# Surrogate-model predictions for real and hypothetical materials

According to ML-r2SCAN+rVV10, CaHBr(001) grown on CuGaS2(110) (remark: this method failed a lab check) has a work of separation per unit area of 0.20 J/m2. At the ML-r2SCAN+rVV10 level, hexagonal MoTe2(0001) grown on monoclinic Ga2O3(100) (remark: this method failed a lab check) shows a work of separation per unit area of 0.39 J/m2. At the ML-r2SCAN+rVV10 level, I-42m Cu2CdSnTe4(001) on P42/mnm MgF2(100), fit 2 (remark: this method failed a lab check) shows a work of separation per unit area of 0.20 J/m2. At the ML-r2SCAN+rVV10 level, SrS(100) grown on CdP2(100) (remark: this method failed a lab check) shows a work of separation per unit area of 0.54 J/m2.